Estimates, from a fitted model

Columns: ML-estimated electronic dielectric constant; ML-estimated θ_D [K]
Sn2As2SeS4 is 10.2, 214
Nd2MgS4 is 5.9, 288
YbHSe is 7.0, 251
MnI is 5.6, 151
TlH3 is 5.1, 159
LiHoSe2 is 5.8, 247
AlSe [P-6m2] is 6.3, 242
CuCl2O6 is 2.90, 244
INbO4 is 5.1, 300
MgCr2Se2.4S1.6 is 7.2, 299
GaMg2O4 is 3.06, 647
Al0.5544C0.0056In0.03Ga0.41N is 4.53, 732
Ag2HgSi0.57Ge0.43S4 is 6.5, 206
Y0.3Al0.7N [P63mc] is 4.94, 649
Ga4C3 is 9.2, 522
CdFe2B2O7 is 4.28, 532
GaHoO3 is 3.76, 495
Mg0.98Co0.02S is 4.98, 535
Cu2GaNaB4O10 is 3.07, 563
V4GeO8 is 5.9, 585
BiAg4Cr3Se8 is 13.2, 176
Co3AgBr7 is 4.06, 136
FeTe0.93S0.07 is 13.2, 196
La2Ba2O5 is 4.01, 301